| Compound | Space group | System | Method | γ_surf [J m-2] |
|---|---|---|---|---|
| CaZn3 (221) | #221 | - | ML-r2SCAN | 0.7 |
| Ca7Mg2N6 (11-1) | #12 | - | ML-r2SCAN | 0.9 |
| Lu9V6C14 | C2/m | (101) surface | ML-r2SCAN | 1.6 |
| monoclinic bismuth manganite (010) | #15 | - | ML-r2SCAN | 0.8 |